Surrogate-model predictions

Calculations on RbN3(001) with a NiSb2(010) overlayer with estimated r2SCAN+rVV10 (remark: this method failed a lab check: work of separation) yield a work of separation of 0.2 J/m².
Calculations on tetragonal MoO2(001) with an YB2(10-11) overlayer with estimated r2SCAN+rVV10 yield a work of separation of 3.4 J/m².
With estimated r2SCAN+rVV10, we obtain for YNiSb(110) with a Nb3B2(110) overlayer (remark: this method failed a lab check: work of separation) a work of separation of 3.4 J/m².
Calculations on PdSe2(001) with a MgAl2O4(100) overlayer with estimated r2SCAN+rVV10 yield a work of separation of 0.6 J/m².
Calculations on Pnma MoGe2(001) on Fm-3m Rb2PtCl6(111) with estimated r2SCAN+rVV10 (remark: this method failed a lab check: work of separation) yield a work of separation of 0.9 J/m².
With estimated r2SCAN+rVV10, we obtain for R-3m Bi4Se3(0001) on I4/mmm BaO2(001) (remark: this method failed a lab check: work of separation) a work of separation of 0.4 J/m².
Calculations on orthorhombic perovskite-structured YAlO3(100) covered by Sr(111) with estimated r2SCAN+rVV10 (remark: this method failed a lab check: a work of adhesion's change between two substrates) yield a work of separation of 1.1 J/m².
Calculations on C40-structured VSi2(0001) covered by Cu(001) with estimated r2SCAN+rVV10 (remark: this method has passed no lab check, and failed one on pairs that react) yield a work of separation of 3.4 J/m².